Estimated by a model fitted to DFT

With ML-predicted r2SCAN+rVV10, we obtain for a WB(001) [I41/amd]/TiAlN2(001) [P4/mmm] [rock salt (100)] stack a work of separation per unit area of 2.83 J m-2.
With ML-predicted r2SCAN+rVV10, we obtain for R-3m PdCoO2(01-12) on Fm-3m BaSe(100) (remark: this method failed a lab check: work of separation) a work of separation per unit area of 0.77 J m-2.
With ML-predicted r2SCAN+rVV10, we obtain for a Nb3S4(10-10) [P63/m]/Pd(100) [Fm-3m] stack a work of separation per unit area of 2.35 J m-2.
With ML-predicted r2SCAN+rVV10, we obtain for the TiN(001)/calcite-type MgCO3(10−14) interface (remark: this method failed a lab check: a work of adhesion's change between two substrates) an interface separation energy of 0.63 J m-2.
Calculations on Pm-3m TiRu(111) on P63/mmc Zr3Al3C5(0001) with ML-predicted r2SCAN+rVV10 yield a work of separation per unit area of 3.37 J m-2.
Calculations on Im-3m K(111) on I4/mcm Ta2Ni(211) with ML-predicted r2SCAN+rVV10 yield a work of separation per unit area of 1.13 J m-2.
With ML-predicted r2SCAN+rVV10, we obtain for a NaCl(100) [Fm-3m]/Ba2ZrO4(001) [I4/mmm] stack a work of separation per unit area of 0.4 J m-2.
With ML-predicted r2SCAN+rVV10, we obtain for a WSi2(110) [I4/mmm]/AlP(110) [F-43m] stack (remark: this method failed a lab check: work of separation) a work of separation per unit area of 1.8 J m-2.
With ML-predicted r2SCAN+rVV10, we obtain for a W(100) [Im-3m]/Ru2B3(10-10) [P63/mmc] stack a work of separation per unit area of 5.76 J m-2.
With ML-predicted r2SCAN+rVV10, we obtain for the Cu3Au(111)/Zr-terminated 211 MAX-type Zr2SnC(0001) interface (remark: this method has passed no lab check, and failed one on pairs that react) an interface separation energy of 3.75 J m-2.
Calculations on P42/n Nb3Si(100) on Fm-3m SrO(100) with ML-predicted r2SCAN+rVV10 (remark: this method failed a lab check: work of separation) yield a work of separation per unit area of 1.72 J m-2.
Calculations on Im-3m K(100) on Fd-3m C(100) with ML-predicted r2SCAN+rVV10 (remark: this method failed a lab check: work of separation) yield a work of separation per unit area of 2.49 J m-2.